# ML estimates

ScY₂Fe₉ (space group R-3m)
functional: ML-r²SCAN
formation enthalpy with spin-orbit coupling: -0.01 eV per atom

LaF₃ (lanthanum(III) fluoride) (space group Cmcm)
functional: ML-r²SCAN+rVV10
vibrational free energy at 298 K: 5 meV/atom